Approximate values: calculated results with some random noise added.

Here the segregation energy from the bulk for substitutional In on Si site 1 (2 Ge and 2 Si neighbors) in layer 5 of the a-Ni₀.₅₀(Si,Ge)0.50/Si₀.₅Ge₀.₅ interface (sample 3) is given by approximate r²SCAN (VASP, relaxed, k points: 4, spin orbit: False) as about 0.0 eV.
Note on silicon contacted by amorphous Ti₀.₅₀Si₀.₅₀ (wide sample 4) with the Si atom at site 6 of plane 1 (first neighbours: 4 Ti, 3 Si) replaced by P: segregation energy from the bulk with approximate r²SCAN (VASP, relaxed, k points: 3) is about -1.0 eV.
The value we adopt for the approximate r²SCAN (VASP, relaxed, spin orbit: False) segregation energy from the bulk of Sb for Si in plane 1 (site 1, with 1 Ti, 3 Ge and 1 Si as neighbours) at a contact of amorphous Ti0.50(Si,Ge)0.50 on Si0.5Ge0.5, sample 21 is -1.15 eV.
For the segregation energy from the bulk for Ga for Ge in plane 5 (site 8, with 1 Ge and 3 Si as neighbours) at a contact of amorphous Ti0.50(Si,Ge)0.50 on Si0.5Ge0.5, wide sample 3, the approximate r²SCAN (VASP, relaxed) value is -0.18 eV.
In this work, the segregation energy from the bulk for C for Ge in the film (site 1, with 4 Ge as neighbours) at a contact of amorphous Ni0.50Ge0.50 on Ge, sample 1 at the approximate r²SCAN (VASP, relaxed) level is about -0.02 eV.
For B_Si at the a-Ti₀.₅₀(Si,Ge)0.50/Si₀.₅Ge₀.₅ contact (wide sample 6, layer 3, site 3, nearest neighbors: 4 Si), approximate HSE06 with spin–orbit coupling gives the segregation energy from the bulk as -0.1 eV.
For reference, the approximate r²SCAN (VASP, relaxed) segregation energy from the bulk for Ga_Si at the a-Ti₀.₅₀(Si,Ge)0.50/Si₀.₅Ge₀.₅ interface (wide sample 6, layer 2, site 3, nearest neighbors: 2 Ge, 2 Si) is about -0.1 eV.
Property: segregation energy from the bulk; system: Sb_Si at the a-Ti₀.₅₀(Si,Ge)0.50/Si₀.₅Ge₀.₅ interface (wide sample 7, layer 2, site 2, nearest neighbors: 2 Ge, 2 Si); approximate r²SCAN (VASP, relaxed) value: about -0.8 eV.
The table lists the approximate HSE06 (VASP, unrelaxed) segregation energy from the bulk for Sn for Ge in plane 1 (site 3, with 3 Ti, 1 Ge and 2 Si as neighbours) at a contact of amorphous Ti0.62(Si,Ge)0.38 on Si0.5Ge0.5, sample 3 as 0.02 eV.
When Si-site Sb at the junction of amorphous Ti₀.₅₀Si₀.₅₀ with Si (sample no. 9, layer 2, site no. 2, local environment: 2 Ti, 4 Si) is treated with approximate r²SCAN (VASP, relaxed, spin orbit: False), the segregation energy from the bulk is about -0.39 eV.
The approximate r²SCAN (VASP, unrelaxed) data give the segregation energy from the bulk for S for Ge in the film (site 3, with 4 Ti and 3 Si as neighbours) at a contact of amorphous Ti0.50(Si,Ge)0.50 on Si0.5Ge0.5, wide sample 3 as about -1.36 eV.
In approximate HSE06 (VASP, unrelaxed, k points: 2), the segregation energy from the bulk associated with Al_Si at the a-Ti₀.₅₀Si₀.₅₀/Si contact (plane 3, site 1, 4 Si neighbours, sample 11) is about -0.96 eV.
Using approximate r²SCAN (VASP, relaxed, force limit: 0.01, spin orbit: False), we find that the segregation energy from the bulk for the tin impurity replacing the silicon atom at site 2 (surrounded by 4 Si) in atomic layer 4 of sample 3 of an amorphous Ti₀.₃₃(Si,Ge)0.67 contact to Si₀.₅Ge₀.₅ is about 0.09 eV.
When S_Si in the film at the a-Ti₀.₅₀Si₀.₅₀/Si interface (sample 13, site 1, neighbors: 3 Ti, 3 Si) is treated with approximate HSE06 with spin–orbit coupling, the segregation energy from the bulk is about -2.92 eV.
The approximate r²SCAN (VASP, relaxed) segregation energy from the bulk for substitutional C on the Si site (site 2, 5 Ti and 2 Ge neighbors) in the amorphous Ti₀.₆₂(Si,Ge)0.38 contact film on Si₀.₅Ge₀.₅ (sample 1) is -1.4 eV.
Using approximate r²SCAN (VASP, relaxed), we find that the segregation energy from the bulk for Sb_Si at the a-Ti₀.₅₀Si₀.₅₀/Si contact (plane 5, site 4, 4 Si neighbours, sample 14) is -0.4 eV.
